However they are worded, all statements below give machine-learned estimates of the named method's results, not calculations or measurements. Some random noise has been added.

We consider the copper-bismuth pair (CuSi–BiN) in sinoite (disilicon dinitride oxide), for which the ML-predicted HSE06 binding energy (neutral defects, positive means attraction) is 5.2 eV.
When H on O's site next to interstitial Na in bixbyite In2O3 (Ia-3) is treated with ML-predicted HSE06, the binding energy (positive if they attract) (between neutral defects) is about 0.8 eV.
Applied to the complex formed by Pt incorporated on the Sn sublattice and a W interstitial defect (Pt_Sn–W_i) in α-tin(II) oxide (No. 129), ML-predicted HSE06 gives the E_bind (positive if bound) for neutral defects as about 3.4 eV.
Within the ML-predicted HSE06 approximation, the binding energy (separated minus paired, all defects neutral) for the nearest-neighbour configuration of P occupying one S site and an adsorbed N atom in WS2 monolayer takes the value 0.9 eV.
Based on ML-predicted HSE06, the binding energy (positive if they attract) (between neutral defects) for an arsenic dopant on a selenium site neighboring an indium dopant on a tungsten site (AsSe–InW) in 2H-WSe₂ is estimated at 0.4 eV.
Turning to the magnesium-fluorine pair (Mg_La–Fᵢ) in hexagonal La₂O₃ (P-3m1), the ML-predicted HSE06 binding energy E_b for neutral pair from neutral constituents (positive = bound) amounts to 1.1 eV.
System: a substitutional Cr impurity at the Si site complexed with a substitutional Sb impurity at the O site in alpha-quartz SiO$_{2}$; functional: ML-predicted HSE06; binding energy (positive if they attract) (between neutral defects): 2.2 eV.
[ML-predicted HSE06] The neutral-state binding energy for a defect pair in WSe2 monolayer with an added Sc atom on top of the layer next to one B atom adsorbed on the sheet is about 3.40 eV.
The entry for the Na-vacancy pair (Na_Ti–V_Ti) in tetragonal STO (I4/mcm, tetragonal) records the ML-predicted HSE06 binding energy of the complex for neutral pair from neutral constituents (positive means attraction) as -1.0 eV.
If you need the binding energy (positive if they attract) (between neutral defects) for the Hf–Ti complex (Hf_{Mg}–Ti_{i}) in MgO (magnesium oxide) (Fm-3m), ML-predicted HSE06 gives about 2.22 eV.
The association energy (neutral defects, energy cost of separating the pair) that ML-predicted HSE06 assigns to a Mg–Na defect pair (Mg_Si–Na_i) in hafnon (HfSiO4) is about 6.2 eV.
For the E_bind for neutral defects (energy cost of separating the pair) of the V_Ce-Ni_i complex in ceria (CeO2) (Fm-3m), ML-predicted HSE06 yields about 5.24 eV.
The ML-predicted HSE06 value of the binding energy (neutral pair from neutral constituents, > 0 is attractive) for the Si–F complex (SiO–FO) in cubic Y₂O₃ is 2.6 eV.
The ML-predicted HSE06 value of the association energy (energy cost of separating the pair) for neutral pair from neutral constituents for the (Ni(Ti) + Nb(i)) complex in anatase (titanium(IV) oxide) is 5.5 eV.
Modelling a Ti–vacancy defect pair (Ti_Ga–Vac_In) in CuAu-type In0.5Ga0.5As (an ordered alloy) with ML-predicted HSE06, one finds that the pair binding energy for neutral defects (isolated defects minus complex) is 1.0 eV.
For an extra C atom on the monolayer immediately neighbouring an extra N atom on the monolayer in MoSe2 monolayer, the ML-predicted HSE06 defect-pair binding energy (all species neutral, positive for attraction) is 1.94 eV.
If you need the E_bind for neutral pair from neutral constituents (positive if bound) for a fluorine interstitial defect adjacent to tin replacing molybdenum in 2H-molybdenum disulfide (P63/mmc, No. 194), ML-predicted HSE06 gives about 0.8 eV.
